Within ML-HSE06 with spin–orbit coupling, the junction between InAs and GaAsSb (56.25% Sb), coherently strained to (001)-oriented In0.3125Ga0.6875As (remark: this method failed a lab check) is found to have a ΔEv (InAs relative to GaAs0.4375Sb0.5625) of -0.3 eV.
Within ML-HSE06 with spin–orbit coupling, the junction between InAsSb (68.75% Sb) and In0.8125Al0.0625Ga0.125As, coherently strained to (001)-oriented In0.125Al0.875Sb (remark: this method failed a lab check) is found to have a ΔEv (InAs0.3125Sb0.6875 relative to In0.8125Al0.0625Ga0.125As) of 0.5 eV.
the junction between CdSTe (31.25% Te) and ZnCdSe (18.75% Zn), coherently strained to (001)-oriented GaSb was studied in ML-HSE06 with spin–orbit coupling (remark: this method failed a lab check), where its ΔEv (CdS0.6875Te0.3125 relative to Zn0.1875Cd0.8125Se) equals 0.2 eV.
In0.75Al0.25As/In0.875Al0.125As0.625P0.375 on GaAs0.6875Sb0.3125(001) was studied in ML-HSE06 with spin–orbit coupling (remark: this method failed a lab check), where its ΔEv (In0.75Al0.25As relative to In0.875Al0.125As0.625P0.375) equals 0.1 eV.